Surrogate-model predictions

With ML-predicted r²SCAN+rVV10, we obtain for cubic GaP (110) with a tetragonal YSi2 (101) overlayer (remark: this method failed a lab check: work of separation) a W_sep of 1.2 J/m^2.
With ML-predicted r²SCAN+rVV10, we obtain for tetragonal CuInSe2 (110) with a NiAs-type RhTe (10-10) overlayer (remark: this method failed a lab check: work of separation) a W_sep of 0.8 J/m^2.
With ML-predicted r²SCAN+rVV10, we obtain for Sr(001) on SrF2(110) (fluorite structure) (remark: this method failed a lab check: a work of adhesion's change between two substrates) a W_sep of 0.5 J/m^2.
Calculations on I4/mcm Co2B(211) on Fd-3m ZnAl2S4(100) with ML-predicted r²SCAN+rVV10 (remark: this method failed a lab check: work of separation) yield a W_sep of 1.7 J/m^2.
With ML-predicted r²SCAN+rVV10, we obtain for α-CaF2 (111) with a tetragonal Ni2B (101) overlayer (remark: this method failed a lab check: work of separation) a W_sep of 0.8 J/m^2.
With ML-predicted r²SCAN+rVV10, we obtain for C2/m Nb2Se(100) on I41md NbAs(001) a W_sep of 3 J/m^2.
Calculations on Pm-3m NbIr3(110) on Fm-3m Co2MnSi(110) with ML-predicted r²SCAN+rVV10 yield a W_sep of 5.2 J/m^2.
With ML-predicted r²SCAN+rVV10, we obtain for Im-3m Nb(100) on Fm-3m ScS(100) a W_sep of 2.2 J/m^2.